{"compound": "LuTaO4", "space_group": "I41md", "method": "ML-DD-RSH-CAM with spin-orbit coupling", "estimated E_gap [eV]": 6.14}
{"compound": "AgF6LiRu", "space_group": "Fddd", "method": "ML-r2SCAN", "enthalpy of formation [eV/atom]": -2.07}
{"compound": "ClF5Sc2", "space_group": "Cmmm", "method": "ML-r2SCAN", "incompressibility [GPa]": 79}
{"compound": "Al0.66Si0.18Ca0.16O1.51 glass", "method": "ML-r2SCAN with HSE06's shift", "remark": "a learned potential made the glass; this method failed a lab check", "estimated optical band gap Eg from the Tauc plot [eV]": 5.88}
{"compound": "As4BaCsRu4", "space_group": "P4/mmm", "system": "(001)-oriented surface", "method": "ML-r2SCAN", "H adsorption energy (r2SCAN) [eV]": 0.05}
{"compound": "Sn0.83Ga0.17O1.92 glass", "method": "ML-r2SCAN", "remark": "a learned potential made the glass", "static dielectric constant": 14.3}
{"compound": "As6Cs2Sb3", "space_group": "C2/m", "system": "(010)-oriented surface", "method": "ML-r2SCAN+rVV10", "surface formation energy [J m-2]": 0.33}
{"compound": "AsPSiZn", "space_group": "Cc", "system": "(22-3)-oriented surface", "method": "ML-r2SCAN", "surface formation energy [J m-2]": 0.91}
{"compound": "B0.44Zr0.29Zn0.27O1.51 glass", "method": "ML-r2SCAN", "remark": "a learned potential made the glass", "static dielectric constant": 11.9}
{"compound": "Co5Pd6Rh", "space_group": "Cm", "method": "ML-r2SCAN", "intraband plasma frequency [eV]": 5.14}
{"compound": "PrIn3H5C6", "space_group": "P4/nmm", "method": "ML-LDA", "remark": "4f levels left out", "estimated E_gap [eV]": 0.00}
{"compound": "AuIr2Zr", "space_group": "P4/mmm", "system": "(212)-oriented surface", "method": "ML-r2SCAN", "surface formation energy [J m-2]": 2.28}